CaCrO4·2H2O (C2/c)
functional: ML-r2SCAN+rVV10
remark: without LO-TO splitting
highest-frequency Γ mode without LO–TO splitting: 3653 cm^-1

Ba4InTaO8 (Cmmm)
functional: ML-r²SCAN
remark: without LO-TO splitting
highest-frequency Γ mode without LO–TO splitting: 772 cm^-1

Ba3SrTe4O12 (P21/c)
functional: ML-r²SCAN
remark: without LO-TO splitting
highest-frequency Γ mode without LO–TO splitting: 775 cm^-1

La3Mg6Hg3Te8Se4 (P3m1)
functional: ML-r2SCAN+rVV10
remark: without LO-TO splitting
highest-frequency Γ mode without LO–TO splitting: 290 cm^-1

BeZn2Se3 (Imm2)
functional: ML-r2SCAN+rVV10
remark: without LO-TO splitting
highest-frequency Γ mode without LO–TO splitting: 492 cm^-1

Pm2O3 (Ia-3)
functional: ML-r²SCAN
remark: without LO-TO splitting
highest-frequency Γ mode without LO–TO splitting: 552 cm^-1

C8H7O9Tb (P-1)
functional: ML-r2SCAN+rVV10
remark: without LO-TO splitting
highest-frequency Γ mode without LO–TO splitting: 3615 cm^-1

VSeF3 (P3m1)
functional: ML-r2SCAN+U
remark: without LO-TO splitting
highest-frequency Γ mode without LO–TO splitting: 607 cm^-1

K3LiRu2O8 (P-1)
functional: ML-r²SCAN
remark: without LO-TO splitting
highest-frequency Γ mode without LO–TO splitting: 864 cm^-1

Al5O3(PO4)3 (Cm)
functional: ML-HSE
remark: without LO-TO splitting
highest-frequency Γ mode without LO–TO splitting: 1254 cm^-1

Li2CN2 (C2/m)
functional: ML-r²SCAN
remark: without LO-TO splitting
highest-frequency Γ mode without LO–TO splitting: 2173 cm^-1

Mn2VO9 (P21)
functional: ML-r²SCAN
remark: without LO-TO splitting
highest-frequency Γ mode without LO–TO splitting: 1160 cm^-1

Hf2TlN (P63/mmc)
functional: ML-r²SCAN
remark: without LO-TO splitting
highest-frequency Γ mode without LO–TO splitting: 520 cm^-1

Ca26MnF54 (Fm-3m)
functional: ML-r²SCAN
remark: without LO-TO splitting
highest-frequency Γ mode without LO–TO splitting: 450 cm^-1

CrSiVO6 (P42nm)
functional: ML-r2SCAN+U
remark: without LO-TO splitting
highest-frequency Γ mode without LO–TO splitting: 861 cm^-1

HfCuAuAl (F-43m)
functional: ML-r²SCAN
remark: without LO-TO splitting
highest-frequency Γ mode without LO–TO splitting: 225 cm^-1